Machine-learning estimates, not calculations

According to ML-predicted r2SCAN+rVV10, Fm-3m PaN(100) on Fm-3m Co2FeAl(100) has a work of separation of 4.1 J/m². According to ML-predicted r2SCAN+rVV10, L10 NbIr(101) deposited on zinc-blende ZnTe(111)A (remark: this method failed a lab check: work of separation) has a work of separation of 1.7 J/m². At the ML-predicted r2SCAN+rVV10 level, P-6m2 NbN(10-10) on R-3m AgScO2(01-12) (remark: this method failed a lab check: work of separation) shows a work of separation of 1 J/m². At the ML-predicted r2SCAN+rVV10 level, tetragonal W5Si3(100) deposited on orthorhombic LiC(101) (remark: this method failed a lab check: work of separation) shows a work of separation of 1.5 J/m².